Machine-learning estimates, not calculations

With surrogate r2SCAN+rVV10, we obtain for the K3OI(100)/BeTe(110) interface a work of interfacial separation of 0.51 J m⁻².

With surrogate r2SCAN+rVV10, we obtain for the monoclinic MoTe2(001)/Cs2ZrCl6(111) interface (remark: this method failed a lab check: work of separation) a work of interfacial separation of 0.24 J m⁻².

Calculations on the Sc2C(0001)/Li2S(111) interface with surrogate r2SCAN+rVV10 (remark: this method failed a lab check: work of separation) yield a work of interfacial separation of 0.69 J m⁻².

With surrogate r2SCAN+rVV10, we obtain for Pm-3m SrMg(110) on Pnma GdAlO3(001) (remark: this method failed a lab check: work of separation) a work of interfacial separation of 1.02 J m⁻².

Calculations on the Sr(0001)/Nb3Au(111) interface with surrogate r2SCAN+rVV10 yield a work of interfacial separation of 2.24 J m⁻².

With surrogate r2SCAN+rVV10, we obtain for the Cu3Sn(100)/TlBr(110) interface (remark: this method failed a lab check: work of separation) a work of interfacial separation of 0.58 J m⁻².

With surrogate r2SCAN+rVV10, we obtain for the Na(110)/ScPt(110) interface a work of interfacial separation of 1.06 J m⁻².

With surrogate r2SCAN+rVV10, we obtain for the NdGa2(0001)/t-HfO2(101) interface (remark: this method failed a lab check: work of separation) a work of interfacial separation of 1.68 J m⁻².

With surrogate r2SCAN+rVV10, we obtain for the Sr2PdO3(101)/CaF2(111) interface a work of interfacial separation of 0.67 J m⁻².

Calculations on Pm-3m ScPt(110) on P-3m1 Ba3MgNb2O9(11-20) with surrogate r2SCAN+rVV10 (remark: this method failed a lab check: work of separation) yield a work of interfacial separation of 1.76 J m⁻².

Calculations on the Co2AlSi2(01-11)/ZrSi(001) interface with surrogate r2SCAN+rVV10 yield a work of interfacial separation of 2.72 J m⁻².

Calculations on the RuAl(110)/Bi2Sn2O7(110) interface with surrogate r2SCAN+rVV10 (remark: this method failed a lab check: work of separation) yield a work of interfacial separation of 1.58 J m⁻².

With surrogate r2SCAN+rVV10, we obtain for the Os(10-10)/Hf5Al3N(10-10) interface a work of interfacial separation of 5.13 J m⁻².

With surrogate r2SCAN+rVV10, we obtain for Immm Li2PdO2(001) on Fm-3m MgO(100) a work of interfacial separation of 1.07 J m⁻².

Calculations on the BaAg5(0001)/Ag(100) interface with surrogate r2SCAN+rVV10 yield a work of interfacial separation of 2.04 J m⁻².

With surrogate r2SCAN+rVV10, we obtain for the YP(100)/Pt2Si(100) interface a work of interfacial separation of 2 J m⁻².

With surrogate r2SCAN+rVV10, we obtain for Im-3m Ta(111) on Pnma YCuS2(001) (remark: this method failed a lab check: work of separation) a work of interfacial separation of 1.91 J m⁻².

Calculations on the YbSi2(10-11)/Ba3As2O8(01-12) interface with surrogate r2SCAN+rVV10 (remark: this method failed a lab check: work of separation) yield a work of interfacial separation of 0.9 J m⁻².

With surrogate r2SCAN+rVV10, we obtain for the RuAl(110)/MgI2(0001) interface (remark: this method failed a lab check: work of separation) a work of interfacial separation of 0.37 J m⁻².

Calculations on Fm-3m Ac(111) on C2/m TaAs2(10-1) with surrogate r2SCAN+rVV10 yield a work of interfacial separation of 2.45 J m⁻².

Calculations on the PdSe2(001)/KSnAs(10-10) interface with surrogate r2SCAN+rVV10 yield a work of interfacial separation of 0.67 J m⁻².

Calculations on the NiSi(001)/RuSi(100) interface with surrogate r2SCAN+rVV10 (remark: this method failed a lab check: work of separation) yield a work of interfacial separation of 3.39 J m⁻².

With surrogate r2SCAN+rVV10, we obtain for the ZrSi2(010)/CdP2(100) interface (remark: this method failed a lab check: work of separation) a work of interfacial separation of 1.72 J m⁻².

Calculations on the AgYTe2(100)/AlInAs2(112) [zincblende (110)] interface with surrogate r2SCAN+rVV10 yield a work of interfacial separation of 0.41 J m⁻².

Calculations on the Os(0001)/A15 W(111) interface with surrogate r2SCAN+rVV10 yield a work of interfacial separation of 5.99 J m⁻².

With surrogate r2SCAN+rVV10, we obtain for F-43m TiPtSn(110) on C2/m BiSe2(100) a work of interfacial separation of 2.24 J m⁻².

Calculations on the W2C(101)/SrZn2As2(0001) interface with surrogate r2SCAN+rVV10 (remark: this method failed a lab check: work of separation) yield a work of interfacial separation of 2.33 J m⁻².

With surrogate r2SCAN+rVV10, we obtain for the YAg(100)/NdSe(100) interface a work of interfacial separation of 1.36 J m⁻².

Calculations on the ZrSiSe(001)/Ti2N(110) interface with surrogate r2SCAN+rVV10 yield a work of interfacial separation of 2.09 J m⁻².

With surrogate r2SCAN+rVV10, we obtain for the WC(10-10)/PbS(100) interface (remark: this method failed a lab check: work of separation) a work of interfacial separation of 1.46 J m⁻².

Calculations on the Lu(0001)/Na2Se(111) interface with surrogate r2SCAN+rVV10 (remark: this method failed a lab check: work of separation) yield a work of interfacial separation of 0.59 J m⁻².

With surrogate r2SCAN+rVV10, we obtain for the Ca4P2O(001)/ZnCl2(010) interface a work of interfacial separation of 1.08 J m⁻².